compound	symmetry	functional	electron-phonon resistivity at 300 K [uOhm cm]
CaPt4Ga2Al	R-3m	ML-r²SCAN	15